Estimates, from a fitted model

Table. ML-estimated compression modulus [GPa].
Ga2.085S0.6Se2.4: 45.1
Sc3InO6: 183
LaDy3S6: 78
BiOs2: 192
GdTe2: 60
GdAlGeS4: 55
Pb3CaTa2O9: 88
CrAs0.75Sb0.25: 99
ScTaO4: 195
Pt4C: 245
fcc CoH: 199
DyTmInNi5Ag: 116
Nb1.8As0.2O5: 157
CePd2Pb: 87
Zr2TlSb: 99
CaIr2Bi2: 96